Surrogate-model predictions

cubic CdSe(110) grown on hexagonal BN(0001); estimated r2SCAN+rVV10; separation work: 0.24 J/m2
Sr(111)/YF3(001) interface; estimated r2SCAN+rVV10 (remark: this method failed a lab check: a work of adhesion's change between two substrates); ideal work of separation (W_sep): 0.89 J/m2
ThGe(100) grown on Pd2B(010); estimated r2SCAN+rVV10; separation work: 2.46 J/m2
P-421m BaS3(100) on Pnma GeS(100); estimated r2SCAN+rVV10; separation work: 0.32 J/m2
Cr3C2(001) grown on CuSe2(101); estimated r2SCAN+rVV10; separation work: 3.27 J/m2
LiTl(100) grown on Pt5Se4(001); estimated r2SCAN+rVV10; separation work: 2 J/m2
P4/mmm MnGa(001) on P212121 BeO2H2(001); estimated r2SCAN+rVV10 (remark: this method failed a lab check: work of separation); separation work: 0.82 J/m2
Cd(0001)/V2O5(001) interface; estimated r2SCAN+rVV10 (remark: this method failed a lab check: a work of adhesion's change between two substrates); ideal work of separation (W_sep): 0.63 J/m2
B6P(0001) grown on Sm2O2S(0001); estimated r2SCAN+rVV10; separation work: 2.41 J/m2
LaMg2(111) grown on PtSi(100); estimated r2SCAN+rVV10; separation work: 3.17 J/m2
YSe(100) grown on hexagonal MoS2(0001); estimated r2SCAN+rVV10 (remark: this method failed a lab check: work of separation); separation work: 0.9 J/m2
Fm-3m Pt(100) on I4/mmm NbPd3(112); estimated r2SCAN+rVV10; separation work: 4.72 J/m2
ZnCr2O4(100) grown on LaAsTe(001); estimated r2SCAN+rVV10; separation work: 1.83 J/m2
Pm-3m Ni3Si(100) on P63/mmc Cd(0001); estimated r2SCAN+rVV10; separation work: 2.72 J/m2
P6/mmm ThNi2(10-10) on P-3m1 AgScSe2(10-12); estimated r2SCAN+rVV10 (remark: this method failed a lab check: work of separation); separation work: 2.03 J/m2
YPt3(110) grown on Hf5Ge3(10-11); estimated r2SCAN+rVV10; separation work: 4.85 J/m2